# Properties predicted by machine learning for real and hypothetical materials (not simulated directly)

Crystal, Symmetry, Theory, Vibrational contribution to the free energy at 100 K [meV atom⁻¹]
SiP2, "Pnnm, #58", ML-r2SCAN meta-GGA, 56.7